Surrogate-model predictions

At the estimated HSE06 level, Ge at a Ga site paired with Re in place of one Ga atom in InGaZnO4 [P2/m] (an ordered alloy) shows a binding energy at E_F = the valence band's top of -1.29 eV.
According to ML-predicted HSE06, the As_O-H_i pair in orthorhombic Si2N2O has an equilibrium binding energy at mid-gap of 2.19 eV.
At the ML-estimated HSE06 level, Al on Si's site next to interstitial K in 4H-SiC [P63mc] shows a binding energy for E_F pinned at the valence band's top of 0.49 eV.
According to ML-estimated HSE06, a complex of Sn at a site normally held by Si and the V_Si defect at nearest-neighbour separation in α-quartz SiO2 has a complex binding energy for total charge 0 of 1.53 eV.